| formula | symmetry | case | theory | remark | result |
|---|---|---|---|---|---|
| rhombohedral Bi2S4Sr3Te2 | R-3m, rhombohedral | - | ML-r2SCAN+rVV10 and r2SCAN | - | I_IR of the strongest band 1719 km/mol |
| trigonal H6K2NaRh | P-3m1, trigonal | - | ML-r2SCAN shifted to the HSE06 gap | - | threshold energy for direct absorption of 10 per micrometer 5.41 eV |
| monoclinic BaCa3Cu2O6 | Cm, monoclinic | - | ML-r2SCAN and HSE06 | - | maximum longitudinal g coefficient 13 mV m/N |
| AgScO2(01-12)/hexagonal CdSe(0001)A stack | - | - | ML-r2SCAN+rVV10 | - | minimum interfacial distance 2.31 Å |
| La3Ga4Sn | Cmcm | - | ML-r2SCAN | - | optical absorption per unit volume of a small spherical particle in water between 700 and 1350 nm 5.17 μm²/μm³ |
| triclinic GaMnNi14 | P1, triclinic | - | ML-r2SCAN | - | transverse elastic wave velocity v_t 3.19 km/s |
| N-terminated TaN(11−21) (ε-TaN structure) covered by Nb(110) | - | - | ML-r2SCAN+rVV10 | this method failed a lab check | W_adh (upper limit 2 × metal surface energy) 4.14 J/m^2 |
| Ba2Ca6Co | Fm-3m | - | ML-r2SCAN | - | spin polarization ratio at the Fermi level -4 % |
| Cu2MgSiTe2S2 | C2 | at 300 K | ML-r2SCAN | - | C_V/V 1.65 MJ/(m³ K) |
| orthorhombic InNiO4Sc | Cmcm, orthorhombic | - | ML-r2SCAN+U | - | hole effective mass along c 2.08 m_0 |
| rhombohedral Fe4ScZr3 | R-3m, rhombohedral | - | ML-r2SCAN | - | imaginary part of the dielectric constant due to interband transitions at 0.5 eV 24.0 |
| monoclinic C4La3Ni | C2/m, monoclinic | - | ML-r2SCAN | - | ε′(633 nm) -3.6 |